Task: estimate the ML-r2SCAN meta-GGA result for GaSc8C4 [I4/m, no. 87].
Answer: compression modulus 95 GPa

Task: estimate the ML-r²SCAN+rVV10 with HSE06 band edges result for monolayer PtS2 on NbN(100) (remark: this method failed a lab check).
Answer: Φ_Bn 0.89 eV

Task: estimate the ML-r²SCAN+rVV10 result for Pt(111) on NiSi(011) (MnP structure) (remark: this method failed a lab check).
Answer: separation work 4.12 J m-2

Task: estimate the ML-r²SCAN+rVV10 with HSE06 band edges result for ML MoSi2N4 on an AuAl2(111) electrode (remark: this method failed a lab check).
Answer: Φ_Bn 0.35 eV

Task: estimate the ML-r2SCAN meta-GGA result for paired Sn-on-C and C-on-Sn antisites in Sn2Ti3C2 [R-3m, no. 166] (charge: 0).
Answer: energy cost of swapping two nearby atoms 4.87 eV

Task: estimate the ML-r2SCAN meta-GGA result for a neutral O vacancy in ZnTa2O6 [P42/mnm] (O-rich).
Answer: formation energy E_f 5.83 eV

Task: estimate the ML-r2SCAN meta-GGA result for a (20-21) slab of Cr2Pd3Sr [P6/mmm, no. 191].
Answer: surface energy γ 1.29 J m-2

Task: estimate the ML-HSE06 hybrid DFT result for KUP2O8 [R-3, no. 148].
Answer: predicted band gap E_g 3.91 eV

Q: What does ML-r²SCAN+rVV10 with HSE06 band edges give for Cu3TaTe4(100) on Ba3In2O6(001)?
A: The valence-band offset (film minus the substrate) is 0.89 eV.

Task: estimate the ML-HSE06 hybrid DFT result for C5H5N3O4 [P2_1/c, no. 14].
Answer: clamped-ion dielectric permittivity ε(∞) 2.85

Q: What does an ML model of a dielectric-dependent hybrid with spin–orbit coupling give for the PbTiO3/PbZr0.25Ge0.75O3 heterojunction grown on PbHfO3(001) (remark: this method failed a lab check)?
A: The valence-band offset (first layer minus the second layer) is 0.30 eV.

Task: estimate the ML-r2SCAN meta-GGA result for B dissolved in Au at 550 K.
Answer: grain boundary segregation free energy -0.25 eV